Surrogate-model predictions

* α-quartz SiO2, F on O's site next to interstitial Cu: ML-predicted HSE06 binding energy (positive if they attract) (F_O(-1) + Cu_i(+1) → F_O–Cu_i(0)) 2.59 eV